{"formula": "Hg3FeTe4", "sg": "I-42m", "case": "(110) surface", "xc": "ML-DFT (r2SCAN)", "surface energy [J m⁻²]": 0.19}
{"formula": "orthorhombic CaB2C6", "sg": "Cmmm, #65", "case": "(001) surface", "xc": "ML-DFT (r2SCAN)", "r2SCAN-calculated hydrogen adsorption energy ΔE_H [eV]": -0.40}
{"formula": "YScNb2Ag4", "sg": "R-3m", "case": "(01-18) surface", "xc": "ML-DFT (r2SCAN)", "work function Φ [eV]": 3.83}
{"formula": "cubic Sr3BiBr3", "sg": "Pm-3m, #221", "xc": "ML-hybrid DFT (HSE06)", "predicted VBM–CBM gap [eV]": 1.96}
{"formula": "tetragonal Ge", "sg": "I41/amd, #141", "case": "dilute Al impurity", "xc": "ML-DFT (r2SCAN)", "dissolution energy from the elemental solute [eV]": 0.12}
{"formula": "P-3m1 Ge2Sb2Te5(0001) on P4/mmm TiAl(110)", "xc": "ML-r2SCAN+rVV10", "remark": "this method failed a lab check", "work of separation W_sep [J m⁻²]": 1.32}
{"formula": "orthorhombic Sc3Pd4Al4", "sg": "Immm, #71", "xc": "ML-hybrid DFT (HSE06)", "predicted VBM–CBM gap [eV]": 0.00}
{"formula": "triclinic Se13H9MnNO5", "sg": "P-1, #2", "xc": "ML-hybrid DFT (HSE06)", "ε∞": 4.67}
{"formula": "tetragonal Zn2SiTe4", "sg": "I-4, #82", "xc": "ML-DFT (r2SCAN)", "shear modulus μ [GPa]": 22.6}
{"formula": "Hf3BN5", "sg": "P21/c", "xc": "ML-r2SCAN+rVV10", "me* [m0]": 0.89}
{"formula": "trigonal Ta2Nb3Ru3", "sg": "P3m1, #156", "xc": "ML-DFT (r2SCAN)", "predicted VBM–CBM gap [eV]": 0.00}
{"formula": "tetragonal ZnCoS2", "sg": "P-4m2, #115", "xc": "ML-r2SCAN+rVV10", "shear modulus μ [GPa]": 33.8}
{"formula": "crystalline V3Ru on amorphous SiO2", "xc": "ML-DFT (r2SCAN)", "remark": "a learned potential made the glass; this method failed a lab check", "effective metal work function [eV]": 4.10}
{"formula": "AgY2Ge3", "sg": "P4/mmm", "xc": "ML-DFT (r2SCAN)", "shear modulus μ [GPa]": 32.7}
{"formula": "cubic Hg3MnTe4", "sg": "P-43m, #215", "xc": "ML-r2SCAN+rVV10", "formation energy per atom [eV/atom]": -0.24}
{"formula": "HfH2Se", "sg": "R-3m", "xc": "ML-r2SCAN+rVV10", "incompressibility [GPa]": 80}
{"formula": "trigonal Pt6O", "sg": "P-31c, #163", "case": "oxygen vacancy hopping, path: the easiest", "xc": "ML-r2SCAN on a learned potential's paths", "migration barrier [eV]": 1.69}
{"formula": "Ti2Mo3Sn", "sg": "R-3m", "xc": "ML-DFT (r2SCAN)", "incompressibility [GPa]": 181}
{"formula": "Ca2MnNpO6", "sg": "R-3", "xc": "ML-r2SCAN+U, with HSE06's ε∞", "static dielectric constant ε0": 20.7}
{"formula": "P-3m1 ZrS2(0001)/P4/mmm CuAu(101)", "xc": "ML-r2SCAN+rVV10", "remark": "this method failed a lab check", "work of separation W_sep [J m⁻²]": 0.86}
{"formula": "Mn2Fe2Co2Ag5S9", "sg": "Cm", "xc": "ML-hybrid DFT (HSE06)", "predicted VBM–CBM gap [eV]": 1.70}
{"formula": "largely disordered AuHf on amorphous ZrO2", "xc": "ML-DFT (r2SCAN)", "remark": "a learned potential made the glass", "unrelaxed work of adhesion [J m⁻²]": 4.09}
{"formula": "LaIr", "sg": "P63/mmc", "xc": "ML-DFT (r2SCAN)", "mean linear CTE at 300 K [×10⁻⁶ K⁻¹]": 8.8}
{"formula": "Ag3VCl2F6", "sg": "C2/m", "xc": "ML-DFT (r2SCAN)", "remark": "without LO-TO splitting", "maximum zone-center phonon frequency (no LO-TO splitting) [cm^-1]": 598}
{"formula": "triclinic Ba3Co2O5(O2)2", "sg": "P1, #1", "xc": "ML-r2SCAN+U", "formation energy per atom [eV/atom]": -1.77}
{"formula": "ZnPb(BO3)2", "sg": "R-3", "case": "(0001) surface", "xc": "ML-r2SCAN+rVV10", "E_vac − E_VBM [eV]": 6.75}
{"formula": "tetragonal Sr2Pd3H9", "sg": "P4/mmm, #123", "xc": "ML-DFT (r2SCAN)", "predicted VBM–CBM gap [eV]": 0.00}
{"formula": "monoclinic ZnFe7Si4O16", "sg": "Cm, #8", "xc": "ML-r2SCAN+U", "me* [m0]": 0.54}
{"formula": "rhombohedral Y2SnTe4", "sg": "R3, #146", "xc": "ML-r2SCAN+rVV10", "me* [m0]": 0.69}
{"formula": "Pb(111)/KBr(110) (rock salt type)", "xc": "ML-r2SCAN+rVV10", "remark": "this method failed a lab check", "work of separation W_sep [J m⁻²]": 0.26}
{"formula": "orthorhombic Y6AlSi2", "sg": "Immm, #71", "case": "(051) surface", "xc": "ML-DFT (r2SCAN)", "work function Φ [eV]": 3.33}
{"formula": "ScNb3N6", "sg": "R-3", "xc": "ML-DFT (r2SCAN)", "predicted VBM–CBM gap [eV]": 1.51}